Estimated by a model fitted to DFT

Fm-3m NbC(100) on P4/mmm NbIr(100); estimated r2SCAN+rVV10; work of separation: 3.36 J/m²
orthorhombic YGe(010)/cubic CoSi<sub>2</sub>(111) interface; estimated r2SCAN+rVV10; work of separation: 2.37 J/m²
R-3m RbLuS2(10-14) on R-3m KBiS2(10-14); estimated r2SCAN+rVV10; work of separation: 0.91 J/m²
body-centered tetragonal In(001)/CdSb-type ZnAs(100) interface; estimated r2SCAN+rVV10 (remark: this method failed a lab check: work of separation); work of separation: 0.83 J/m²
Pm-3m LaSn3(100) on Pnma BaI2(100); estimated r2SCAN+rVV10 (remark: this method failed a lab check: work of separation); work of separation: 0.57 J/m²
β-YSF(10-10)/tetragonal BaTiO<sub>3</sub>(100) interface; estimated r2SCAN+rVV10; work of separation: 0.53 J/m²
D03 LaMg<sub>3</sub>(111)/hexagonal GaN(10-10) interface; estimated r2SCAN+rVV10 (remark: this method failed a lab check: work of separation); work of separation: 2.45 J/m²
cubic NdSe(100)/tetragonal HgCdTe<sub>2</sub>(001) [zincblende (100)] interface; estimated r2SCAN+rVV10 (remark: this method failed a lab check: work of separation); work of separation: 0.91 J/m²
Fm-3m Ca(111) on Pm-3m SrTl(110); estimated r2SCAN+rVV10; work of separation: 1.1 J/m²
Fd-3m MgCu2(100) on P-6m2 ZrTe(10-11); estimated r2SCAN+rVV10; work of separation: 2.14 J/m²
monoclinic CaTiSiO<sub>5</sub>(100)/rhombohedral UO<sub>2</sub>F<sub>2</sub>(0001) interface; estimated r2SCAN+rVV10; work of separation: 0.42 J/m²
hexagonal Zr(0001)/tetragonal MoSi<sub>2</sub>(110) interface; estimated r2SCAN+rVV10; work of separation: 4.12 J/m²
orthorhombic PtO<sub>2</sub>(010)/zinc-blende AlSb(110) interface; estimated r2SCAN+rVV10; work of separation: 3.71 J/m²
Pt(001)/Nb<sub>2</sub>O<sub>5</sub>(100); estimated r2SCAN+rVV10 (remark: this method failed a lab check: a work of adhesion's change between two substrates); work of separation: 1.24 J/m²
C40 NbGe<sub>2</sub>(10-10)/cubic Pd<sub>3</sub>Sn(110) interface; estimated r2SCAN+rVV10; work of separation: 3.6 J/m²
fcc Rh(111)/tetragonal TaTe<sub>4</sub>(100) interface; estimated r2SCAN+rVV10; work of separation: 1.62 J/m²
tetragonal FePt(100)/palmierite-type Ba<sub>3</sub>P<sub>2</sub>O<sub>8</sub>(0001) interface; estimated r2SCAN+rVV10 (remark: this method failed a lab check: work of separation); work of separation: 0.27 J/m²
P6222 TaGe2(10-11) on P21/c ZnAs2(100); estimated r2SCAN+rVV10 (remark: this method failed a lab check: work of separation); work of separation: 1.28 J/m²
Fm-3m HgF2(111) on P63mc InN(10-10); estimated r2SCAN+rVV10; work of separation: 1.92 J/m²
fcc Al(100)/monoclinic HfSe<sub>3</sub>(101) interface; estimated r2SCAN+rVV10 (remark: this method failed a lab check: work of separation); work of separation: 1.03 J/m²
Cmcm ZrGe2(010) on P4/nmm LaOCl(001); estimated r2SCAN+rVV10 (remark: this method failed a lab check: work of separation); work of separation: 0.3 J/m²
orthorhombic ZrTe<sub>5</sub>(010)/MAX-phase Ti<sub>2</sub>GaN(10-10) interface; estimated r2SCAN+rVV10; work of separation: 0.71 J/m²
bcc Na(111)/rhombohedral BaTiO<sub>3</sub>(11-20) interface; estimated r2SCAN+rVV10 (remark: this method failed a lab check: work of separation); work of separation: 0.83 J/m²
Fd-3m LaPt2(111) on I-42m Cu2ZnGeSe4(103); estimated r2SCAN+rVV10 (remark: this method failed a lab check: work of separation); work of separation: 1.88 J/m²
B2 PrMg(110)/monoclinic MoO<sub>2</sub>(10-1) interface; estimated r2SCAN+rVV10; work of separation: 3.01 J/m²
cubic KHgF<sub>3</sub>(100)/tetragonal InGaAs<sub>2</sub>(100) [zincblende (110)] interface; estimated r2SCAN+rVV10; work of separation: 1.78 J/m²
Pm-3m VTc(111) on F-43m InP(110); estimated r2SCAN+rVV10 (remark: this method failed a lab check: work of separation); work of separation: 2.88 J/m²
cubic CdSe(110)/monoclinic BiSe<sub>2</sub>(100) interface; estimated r2SCAN+rVV10; work of separation: 0.73 J/m²
orthorhombic NbB(010)/tetragonal V<sub>5</sub>Si<sub>3</sub>(100) interface; estimated r2SCAN+rVV10; work of separation: 6.22 J/m²
cubic YZn(110)/c-BN(100) interface; estimated r2SCAN+rVV10 (remark: this method failed a lab check: work of separation); work of separation: 2.97 J/m²
P42/mnm V8N(110) on F-43m GaSb(100); estimated r2SCAN+rVV10 (remark: this method failed a lab check: work of separation); work of separation: 3.34 J/m²
hexagonal YB<sub>2</sub>(11-20)/tetragonal V<sub>5</sub>Si<sub>3</sub>(110) interface; estimated r2SCAN+rVV10; work of separation: 3.5 J/m²